## BaZnZr [P4/nmm], neutral vacant Zr site (Va_Zr), Zr-rich limit
ML-r²SCAN results
formation energy: 1.78 eV

## Sr₃CaRh₂S₉ [C2/c]
ML-r²SCAN results
formation energy: -1.41 eV/atom

## Pm-3m FeNi3(111) on Fm-3m CaS(100)
ML-r²SCAN+rVV10 with HSE06 band edges results
remark: this method failed a lab check
electron barrier: 0.76 eV

## film of fcc palladium (111) on C-type gadolinium oxide (110)
ML-r²SCAN+rVV10 with HSE06 band edges results
remark: this method failed a lab check; 4f levels left out
electron barrier: 2.73 eV

## RaSi₇P₁₀(0 0 1) surface [P1]
ML-r²SCAN results
surface energy: 0.78 J/m2

## CsNa₃Li₁₂Zr₄O₁₆ [I4/m]
ML-r²SCAN results
electronic permittivity: 3.37

## sodium antimonate/strontium stannate heterostructure, pseudomorphic on BiScO₃(001)
an ML model of a dielectric-dependent hybrid + SOC results
remark: this method failed a lab check
electron barrier from the first layer into the second: 1.42 eV

## SmTm₂GaBi₂O₉ [Pnna], temperature: 300
ML-r²SCAN results
mean lattice thermal conductivity with one isotope of each element at 300 K by the Boltzmann equation in r2SCAN: 2.27 W/(m K)